Q: What does an ML model of the study of adsorption in HSE06+D4 (starting from r2SCAN's structures) give for the (100) face of perovskite gadolinium orthogallate?
A: The adsorption energy of H2O by HSE06+D4 is -1.09 eV.

Task: estimate the ML-RPBE result for the (001) face of zirconium titanium oxide (Zr$_2$TiO$_6$) (P2/c).
Answer: adsorption energy of O by RPBE 2.81 eV

Task: estimate the ML-RPBE result for the (110) face of potassium palladium oxide (KPd$_3$O$_6$) (P$\bar{4}$).
Answer: adsorption energy of Cl by RPBE -0.17 eV

Task: estimate the ML-RPBE result for the (120) surface of Ni11Ge3Si3 (Pmn21).
Answer: adsorption energy of H by RPBE -0.60 eV

Task: estimate the ML model of the study of adsorption in HSE06 (starting from r2SCAN's structures) result for the (21$\bar{3}$0) face of hafnium nickel arsenide (HfNiAs) (P$\bar{6}$m2).
Answer: adsorption energy of CO by HSE06 -2.10 eV

Q: What does ML-DFT-r2SCAN give for the (11$\bar{2}$4) face of Ta$_6$Ni$_{16}$B$_3$S$_{10}$ (P6/mmm)?
A: The adsorption energy of H by r2SCAN is -0.74 eV.

Q: What does ML-DFT-r2SCAN give for the (0001) face of ruthenium telluride (Ru$_3$Te$_4$) (R$\bar{3}$)?
A: The adsorption energy of H by r2SCAN is -0.10 eV.

Task: estimate the ML-DFT-r2SCAN result for the (103) face of Zn$_2$FeCu$_4$Ni$_3$Ag (Immm).
Answer: adsorption energy of F by r2SCAN -0.99 eV

Q: What does ML-RPBE give for the (103) face of ordered Sb$_2$Te$_{1.5}$S$_{1.5}$ (P2$_1$/m)?
A: The adsorption energy of O by RPBE is 1.28 eV.

Task: estimate the ML-RPBE result for the (10$\bar{1}$1) face of BaTe$_2$O$_6$ (P$\bar{3}$1m).
Answer: adsorption energy of H by RPBE -0.34 eV

Task: estimate the ML-RPBE result for the (11-20) surface of WNi2 (P63/mmc).
Answer: adsorption energy of H by RPBE -0.68 eV

Task: estimate the ML-RPBE result for the (010) surface of Ta4GaB (Cmcm).
Answer: adsorption energy of C by RPBE 0.79 eV

Task: estimate the ML-RPBE result for the (001) face of niobium nitride (Nb$_4$N$_5$) (I4/m).
Answer: adsorption energy of CO by RPBE -0.62 eV

Task: estimate the ML model of the study of adsorption in HSE06+D4 (starting from r2SCAN+rVV10's structures) result for the (001) face of Be$_3$Zn$_4$InAgTe$_9$ (P2$_1$/c).
Answer: adsorption energy of CO by HSE06+D4 -0.55 eV

Task: estimate the ML-DFT-r2SCAN result for the (01$\bar{1}$2) face of SrZr$_2$CN$_2$ (P$\bar{3}$m1).
Answer: adsorption energy of H by r2SCAN -0.76 eV

Q: What does ML-RPBE give for the (112) face of Ti$_6$NbVGaFe$_2$Ir$_5$ (P4/mmm)?
A: The adsorption energy of CO by RPBE is -2.06 eV.

Q: What does ML-RPBE give for the (10-1) surface of Zr6O5 (C2/m)?
A: The adsorption energy of H by RPBE is -0.53 eV.

Q: What does ML-BEEF-vdW, on RPBE's structures give for the (410) face of intermetallic CaCu$_4$Ag$_2$ (Pnma)?
A: The adsorption energy of CO by BEEF-vdW is -0.82 eV.

Task: estimate the ML-RPBE result for the (101) surface of ScOsH5 (Cmcm).
Answer: adsorption energy of N by RPBE 0.38 eV

Q: What does an ML model of the study of adsorption in HSE06 (starting from r2SCAN's structures) give for the (110) surface of FeCo2Al (Pnma)?
A: The adsorption energy of O by HSE06 is -0.72 eV.

Task: estimate the ML model of the study of adsorption in HSE06+D4 (starting from r2SCAN's structures) result for the (111) face of intermetallic LiPt$_3$ (Pm$\bar{3}$m).
Answer: adsorption energy of H by HSE06+D4 -0.84 eV

Q: What does ML-DFT-r2SCAN give for the (11$\bar{2}$1) face of platinum germanide (Pt$_2$Ge) (P$\bar{6}$2m)?
A: The adsorption energy of CO by r2SCAN is -1.97 eV.

Q: What does ML-RPBE give for Li2MgSiTe3S(010) surface (Cm, monoclinic)?
A: The adsorption energy of CH3 by RPBE is 1.13 eV.

Q: What does ML-RPBE give for the (10-10) surface of Ti8Sn7PbO16 (R-3m)?
A: The adsorption energy of CH3 by RPBE is 0.52 eV.

Task: estimate the ML-DFT-r2SCAN result for the (110) face of bismuth iridium sulfide (Bi$_4$Ir$_6$S$_{19}$) (I23).
Answer: adsorption energy of OOH by r2SCAN 3.32 eV

Task: estimate the ML model of the study of adsorption in HSE06+D4 (starting from r2SCAN's structures) result for the (20$\bar{1}$) face of Y$_2$Sb$_2$O (C2/m).
Answer: adsorption energy of O by HSE06+D4 -0.46 eV

Task: estimate the ML-RPBE result for the (111) face of intermetallic IrIn$_6$ (Cmcm).
Answer: adsorption energy of CO by RPBE -1.31 eV

Q: What does ML-BEEF-vdW, on RPBE's structures give for the (131) face of MoSiP (Cmcm)?
A: The adsorption energy of CO by BEEF-vdW is -1.32 eV.

Q: What does ML-RPBE give for the (101) face of Hf$_4$Sc$_{12}$Ge$_4$Pd$_9$Au$_3$ (Cmcm)?
A: The adsorption energy of N by RPBE is -2.19 eV.

Q: What does ML-RPBE give for the (10$\bar{1}$4) face of intermetallic HfNbCu$_2$ (R$\bar{3}$m)?
A: The adsorption energy of CH3 by RPBE is 0.07 eV.

Task: estimate the ML model of the study of adsorption in HSE06 (starting from r2SCAN's structures) result for the (0001) face of BaThCoGeN (P$\bar{3}$m1).
Answer: adsorption energy of CO by HSE06 -1.21 eV

Task: estimate the ML-RPBE result for the (10$\bar{2}$) face of ordered MgTe$_{0.75}$Se$_{0.25}$ (P2/m).
Answer: adsorption energy of C by RPBE 4.58 eV